Machine-learning estimates, not calculations

[surrogate r2SCAN+rVV10] Rh(100) on MnPt(110): ideal work of separation = 4.5 J/m²
[surrogate r2SCAN+rVV10] ZnSiAs2(100) on ZnGa2Se4(001): ideal work of separation = 1 J/m²
[surrogate r2SCAN+rVV10] I4/mmm MoSi2(001) on Pmn21 Te2SO7(010) (remark: this method failed a lab check: work of separation): ideal work of separation = 1 J/m²
[surrogate r2SCAN+rVV10] I4/mcm CoSn2(110) on Fm-3m MgSe(100) (remark: this method failed a lab check: work of separation): ideal work of separation = 0.4 J/m²
[surrogate r2SCAN+rVV10] PtGeSe(100) on AgGaS2(101): ideal work of separation = 0.9 J/m²
[surrogate r2SCAN+rVV10] P63/mmc Ti2GaC(0001) on Fd-3m LaRh2(111): ideal work of separation = 3.1 J/m²
[surrogate r2SCAN+rVV10] Ta3AlC2(0001) on ScSe(100): ideal work of separation = 2.2 J/m²
[surrogate r2SCAN+rVV10] NiAl(110) on HfSi2(021): ideal work of separation = 2.7 J/m²